Estimated by a model fitted to DFT

the cubic Cr$_3$Si(111)/cubic GaN(100) interface was studied in ML-predicted r2SCAN+rVV10 (remark: this method failed a lab check: work of separation), where its W$_{sep}$ equals 4.7 J/m2. the tetragonal NbP(101)/cubic InAs(110) interface was studied in ML-predicted r2SCAN+rVV10 (remark: this method failed a lab check: work of separation), where its W$_{sep}$ equals 1.78 J/m2. Within ML-predicted r2SCAN+rVV10, Pm-3m VTc(111) on R-3m B(10-11) (remark: this method failed a lab check: work of separation) is found to have a W$_{sep}$ of 4.45 J/m2. Within ML-predicted r2SCAN+rVV10, the cubic Ni$_3$Si(110)/tetragonal MoO$_2$(101) interface is found to have a W$_{sep}$ of 2.75 J/m2. Within ML-predicted r2SCAN+rVV10, the cubic YPtSb(100)/tetragonal InGaSb$_2$(100) [zincblende (110)] interface is found to have a W$_{sep}$ of 1.15 J/m2. Within ML-predicted r2SCAN+rVV10, the trigonal Ti$_6$O(0001)/cubic TbN(100) interface (remark: this method failed a lab check: work of separation) is found to have a W$_{sep}$ of 3.34 J/m2. Fddd Sc2Te3(001) on F-43m HoAuSn(110) was studied in ML-predicted r2SCAN+rVV10, where its W$_{sep}$ equals 1.22 J/m2. Within ML-predicted r2SCAN+rVV10, the Ta(110)–rutile-structured MgF$_2$(101) interface (remark: this method failed a lab check: a work of adhesion's change between two substrates) is found to have a W$_{sep}$ of 0.94 J/m2. the trigonal Ba$_5$Ta$_4$O$_{15}$(0001)/orthorhombic BiTaO$_4$(010) interface was studied in ML-predicted r2SCAN+rVV10, where its W$_{sep}$ equals 0.88 J/m2. the tetragonal Zr$_2$Ni(211)/cubic CoAl(110) interface was studied in ML-predicted r2SCAN+rVV10, where its W$_{sep}$ equals 3.89 J/m2. Within ML-predicted r2SCAN+rVV10, Im-3m W(110) on Pbcm TlF(100) (remark: this method failed a lab check: work of separation) is found to have a W$_{sep}$ of 0.66 J/m2. the cubic ThN(111)/orthorhombic W$_2$C(101) interface was studied in ML-predicted r2SCAN+rVV10, where its W$_{sep}$ equals 3.91 J/m2. Within ML-predicted r2SCAN+rVV10, the tetragonal ZrSiSe(001)/orthorhombic PdSi(011) interface is found to have a W$_{sep}$ of 0.69 J/m2. Fm-3m Cs2TeBr6(111) on Cmcm La3TaO7(110) was studied in ML-predicted r2SCAN+rVV10, where its W$_{sep}$ equals 0.44 J/m2. Within ML-predicted r2SCAN+rVV10, the tetragonal Pr$_2$O$_2$Te(101)/tetragonal PtS(112) interface is found to have a W$_{sep}$ of 1.05 J/m2. the hexagonal Mg(0001)/hexagonal LiPd(0001) interface was studied in ML-predicted r2SCAN+rVV10, where its W$_{sep}$ equals 2.68 J/m2.